None of the values below was calculated or measured; each is a machine-learned estimate of what the named method would yield. Some random noise has been added.

The estimated r2SCAN+rVV10 result for the relaxed work of separation (cost per unit area of detaching the film, with the impurity on the more favourable face) of Sr(111) in contact with CuAl2-type W₂B(101) across an interface containing boron at 4.1 atoms per nm² (remark: this method has passed no lab check, and failed one on pairs that react) is about 2.1 J/m2.
With estimated DFT-HSE06, the binding energy of the complex (positive if bound) for neutral defects for the Li_i–Se_Ge center in Ge is 0.6 eV.
The estimated DFT-HSE06 value of the E_b (neutral defects, positive if bound) for Li on Si's site next to P on Si's site in zinc-blende SiGe (F-43m, an ordered alloy) is 1.70 eV.
At the estimated DFT-r2SCAN level, the bulk-to-interface segregation energy for an interface between EuSi₂ and SiGe(001) containing aluminum at an interstitial site (remark: an idealized interface) is -2.6 eV.
The entry for the Cu(Si)-Li(Ge) complex in zinc-blende Si₀.₅Ge₀.₅ (chemically ordered alloy) records the estimated DFT-HSE06 binding energy (positive if they attract) (between neutral defects) as about 1.5 eV.
The predicted interfacial segregation energy for an extra chlorine atom between lattice sites at the interface of Si(110) with an overlayer of Ni₃Ge (remark: an idealized interface), using estimated DFT-r2SCAN, is about -1.80 eV.
Next is the Rh(111)/Al₂O₃(0001) (corundum type) junction incorporating a sheet density of 6.4e14 boron atoms per cm² (remark: this method failed a lab check: a work of adhesion's change between two substrates), where estimated r2SCAN+rVV10 puts the interfacial work of separation at 3.0 J/m2.
The table lists the estimated DFT-HSE06 association energy for neutral pair from neutral constituents (positive means attraction) for Se on the Si site complexed with Al on the Ge site in zincblende Si$_{0.5}$Ge$_{0.5}$ (F$\bar{4}$3m, ordered alloy phase) as 1.9 eV.
In estimated DFT-r2SCAN, the interface segregation energy (lowest-energy interface site minus semiconductor bulk site) associated with tantalum at an interstitial site at the interface of Si(001) with an overlayer of Y₅Ge₃ (remark: an idealized interface) is about -2.0 eV.
Evaluating the stepwise interstitial binding energy for a single molybdenum interstitial held at a complex of one vacancy and four Ge on adjoining lattice sites in silicon-I (remark: all defects neutral) with estimated DFT-HSE06 gives about 2.71 eV.
The estimated DFT-r2SCAN interfacial segregation energy for substitutional carbon in the interfacial region of a-Hf₀.₅Zr₀.₅O₁.₄₅N₀.₃₆/Si(001) (remark: an idealized interface; a learned potential made the glass) is -0.76 eV.
The estimated DFT-HSE06 prediction for the E_bind (neutral pair from neutral constituents, positive if bound) of Nb on Si's site next to interstitial Pd in diamond cubic Si (Fd-3m) is 1.9 eV.
Entry for Fe in an interstitial position adjacent to Ge-site C in zinc-blende Si0.5Ge0.5 (compositionally ordered alloy): estimated DFT-HSE06 binding energy (neutral defects, positive = bound) = 0.8 eV.
The short answer is that the estimated DFT-r2SCAN segregation energy (final minus initial energy as the dopant leaves the semiconductor interior for the best interface site) for indium substituting for Si at the SiGe(110) face beneath a layer of W (remark: an idealized interface) is -1.3 eV.
In this work, the impurity-modified work of separation for Al(001) bonded to ζ-Fe2N-type Mo₂C(110) with sulfur at an areal density of 4.2 nm^-2 in between (remark: not checked against measurements) at the estimated DFT-r2SCAN level is 1.2 J/m2.
Going by estimated DFT-r2SCAN, the relaxed separation energy per unit area for Au(001) on rutile-type IrO₂(100) with manganese at 8.3 atoms per nm² where the two meet (remark: not checked against measurements) should be 1.5 J/m2.
Q: What is the estimated DFT-r2SCAN segregation energy (minimum dopant energy over interface sites minus its energy within the semiconductor) for Re on SiGe(001) with the B_Si substitutional defect at the interface (remark: an idealized interface)? A: -1.51 eV.
Checked the estimated DFT-HSE06 binding energy E_b (> 0 is attractive) for neutral pair from neutral constituents for Cr on Zr's site next to S on O's site in monoclinic ZrO2 (P21/c) and got about 1.9 eV.
